# Values estimated by a neural network for known or invented materials

* amorphous Si49Y45Al6 oxynitride with 50% N: ML-r²SCAN with HSE06's shift (remark: a learned potential made the glass; this method failed a lab check) predicted E<sub>Tauc</sub> 4.2 eV
* HfO<sub>2</sub>(010) (Pbca) with a ZrGe<sub>2</sub>(010) overlayer: ML-r²SCAN+rVV10 with HSE06 band edges (remark: this method failed a lab check) n-type Schottky barrier 1.3 eV
* arsenene monolayer in contact with Sn(100): ML-r²SCAN+rVV10 unrelaxed work of adhesion 0.4 J/m^2
* Pt7Cu on AlGaN2(000-1): ML-r²SCAN with HSE06 band edges (remark: this method failed a lab check) n-type Schottky barrier 2.2 eV
* glassy Ge<sub>40</sub>Se<sub>13</sub>Si<sub>38</sub>Te<sub>9</sub>: ML-r2SCAN meta-GGA (remark: a learned potential made the glass) ε<sub>s</sub> 17
* rhombohedral CuNbO<sub>2</sub> (R-3m): ML-r2SCAN meta-GGA electron effective mass m* 0.6 m_0
* tetragonal Zr<sub>3</sub>NiAu<sub>5</sub> (I4mm), (110) slab: ML-r2SCAN meta-GGA workfunction 4.3 eV
* glassy Sc<sub>0.36</sub>Al<sub>0.34</sub>Hf<sub>0.3</sub>O<sub>x</sub>N<sub>y</sub> (N/(N+O) = 0.42): ML-r²SCAN+rVV10 (remark: a learned potential made the glass) density 5.7 g/cm³